Estimated by a model fitted to DFT

The Ag_W-Na_i complex in 2H-WSe2 (P63/mmc) was studied in surrogate HSE06 (remark: shallow levels aren't counted), where its thermodynamic charge transition level (0/-1) from the valence band equals 0.56 eV.

Within estimated HSE06, the As_O-N_O pair in alpha-quartz SiO2 (remark: shallow levels aren't counted) is found to have a transition level above valence band (+3/+2) of 0.3 eV.

Within ML-estimated HSE06, the nearest-neighbour pair of Ti on the Ga sublattice and the F_N substitutional defect in wurtzite GaN is found to have an energy gain upon F_N(0) + Ti_Ga(+1) → F_N–Ti_Ga(+1) of 0.53 eV.

Within surrogate HSE06, substitutional K on the Zr site and one I atom in place of a host O atom on neighbouring sites in monoclinic ZrO2 is found to have a binding energy (positive if they attract) (I_O(+1) + K_Zr(+1) → I_O–K_Zr(+2)) of 1.63 eV.

The 1NN complex of C at a site normally held by O with the N_i defect in hexagonal La2O3 (P-3m1) was studied in ML-HSE06, where its fixed-charge binding energy for C_O(+6) + N_i(+1) → C_O–N_i(+7) equals 0.03 eV.

Within ML-predicted HSE06, the Zn_Ge-Li_i complex in Ge-I is found to have a Fermi-level-dependent binding energy at mid-gap of 0.71 eV.

Within ML-HSE06, a Na_Ga substitution paired with a Si atom occupying a Ga site in zinc-blende GaAs (remark: shallow levels aren't counted) is found to have a transition level above valence band (0/-1) of 0.11 eV.

Within ML-predicted HSE06, Hf on In's site next to Se on O's site in bixbyite In2O3 (remark: shallow levels aren't counted) is found to have a ε(+5/+3) − E_V of 0.42 eV.

The nearest-neighbour pair of W on the Si sublattice and Zr occupying one Si site in orthorhombic Si2N2O was studied in ML-estimated HSE06 (remark: shallow levels aren't counted), where its ε(+2/+1) referenced to the valence band edge equals 2.2 eV.

A nearest-neighbor pair of a vacancy on the Si site and a Pd atom occupying a Si site in silicon was studied in surrogate HSE06 (remark: shallow levels aren't counted), where its depth of the -1/-2 level below the CBM equals 0.32 eV.

Ni on Ga's site next to S on O's site in monoclinic Ga2O3 was studied in ML-predicted HSE06, where its complex binding energy, Ni_Ga(+1) + S_O(+2) → Ni_Ga–S_O(+3) equals 2.01 eV.

Substitutional silver on the silicon sublattice paired with interstitial silicon in 4H-SiC (P63mc) was studied in estimated HSE06, where its binding energy (Fermi level at the conduction band's bottom) equals 1.61 eV.

A single Sc atom replacing Zn and In substituting for Zn side by side in wurtzite ZnO (P63mc) was studied in surrogate HSE06, where its binding energy evaluated at the conduction band's bottom equals -0.45 eV.

A complex of C on the O site and a Si_Al substitution in theta-Al2O3 (C2/m) was studied in ML-predicted HSE06, where its energy lowering upon pairing, C_O(-2) + Si_Al(+1) → C_O–Si_Al(-1) equals 2.15 eV.

Within surrogate HSE06, La occupying one Hf site next to a single Cu interstitial in polar orthorhombic HfO2 (remark: shallow levels aren't counted) is found to have a +2/+1 level relative to the VBM of 0.77 eV.

Within estimated HSE06, C at a site normally held by O directly beside a single Nb atom replacing Sn in rutile SnO2 is found to have a binding energy (positive if they attract) (Fermi level at mid-gap) of -0.54 eV.